| formula | symmetry | functional | result |
|---|---|---|---|
| Sr2NaCa2V3O12 | #142 | ML-r²SCAN | shear modulus of elasticity 43 GPa |
| SnF3 (100) [Fm-3m]/Ge (111) [Fd-3m] heterojunction, lattice match 3 | - | ML-r2SCAN+rVV10 with HSE06 band edges | valence band offset (SnF3 relative to Ge) -2.9 eV |